Values estimated by a neural network for possibly hypothetical materials (not simulated directly).

compound & functional & n-type SBH [eV] \\
\hline
Zn(0001) on Ta2O5(100) (B-type pentoxide structure) & ML-r2SCAN+rVV10 with HSE06 band edges & 0.41 \\
CuAu (101) in contact with β-NaFeO2-structured LiGaO₂ (100) & ML-r2SCAN+rVV10 with HSE06 band edges & 2.14 \\
CuAu (101) in contact with lithium niobate-structured LiNbO₃ (11−20) & ML-r2SCAN+rVV10 with HSE06 band edges & 0.98 \\
CuZn(110) on Si3N4(10−10) (α-silicon nitride structure) & ML-r2SCAN+rVV10 with HSE06 band edges & 4.00 \\
Ag (001) in contact with lithiophosphate-structured Li₃PO₄ (010) & ML-r2SCAN+rVV10 with HSE06 band edges & 4.30 \\
Pt (111) in contact with bismite-structured Bi₂O₃ (−101) & ML-r2SCAN+rVV10 with HSE06 band edges & 2.04 \\
TiN (001) in contact with β-NaFeO2-structured MgSiN₂ (100) & ML-r2SCAN+rVV10 with HSE06 band edges & 2.82 \\
Sr (111) in contact with SiO₂ (001) (α-cristobalite type) & ML-r2SCAN+rVV10 with HSE06 band edges & 2.23 \\
NiAl(110) on Si2N2O(010) (sinoite structure) & ML-r2SCAN+rVV10 with HSE06 band edges & 4.09 \\
Cu (111) in contact with Ca-terminated orthorhombic perovskite-structured CaTiO₃ (010) & ML-r2SCAN+rVV10 with HSE06 band edges & 1.18 \\
NiAl(110) on Ca-ended CaZrO3(010) (orthorhombic perovskite structure) & ML-r2SCAN+rVV10 with HSE06 band edges & 1.55 \\
Sn (100) in contact with lithium niobate-structured LiTaO₃ (10−10) & ML-r2SCAN+rVV10 with HSE06 band edges & 1.10 \\
TiN (001) in contact with ZrO₂ (210) (polar orthorhombic hafnia type) & ML-r2SCAN+rVV10 with HSE06 band edges & 1.27 \\
Ga (010) in contact with rutile-structured MgF₂ (110) & ML-r2SCAN+rVV10 with HSE06 band edges & 2.93 \\
Cu₃Au (111) in contact with fluorite-structured PbF₂ (111) & ML-r2SCAN+rVV10 with HSE06 band edges & 2.41 \\
Zr (0001) in contact with cubic perovskite-structured KMgF₃ (110) & ML-r2SCAN+rVV10 with HSE06 band edges & 2.60 \\
Ta (110) in contact with monoclinic tungsten trioxide-structured WO₃ (001) & ML-r2SCAN+rVV10 with HSE06 band edges & -0.04 \\
Co (0001) in contact with β-NaFeO2-structured MgSiN₂ (010) & ML-r2SCAN+rVV10 with HSE06 band edges & 2.88 \\
CuPd (110) in contact with β-NaFeO2-structured LiGaO₂ (010) & ML-r2SCAN+rVV10 with HSE06 band edges & 1.99 \\
Cr (110) in contact with Li-terminated γ-LiAlO2-structured LiAlO₂ (101) & ML-r2SCAN+rVV10 with HSE06 band edges & 1.86 \\
Al (001) in contact with Sr-terminated orthorhombic perovskite-structured SrHfO₃ (101) & ML-r2SCAN+rVV10 with HSE06 band edges & 1.47 \\
CuZn(110) on LaAlO3(11−20) (rhombohedral perovskite structure) & ML-r2SCAN+rVV10 with HSE06 band edges & 1.59 \\
Sb (0001) in contact with fluorite-structured CaF₂ (111) & ML-r2SCAN+rVV10 with HSE06 band edges & 4.31 \\
NiAl (110) in contact with Al-terminated γ-LiAlO2-structured LiAlO₂ (101) & ML-r2SCAN+rVV10 with HSE06 band edges & 2.90 \\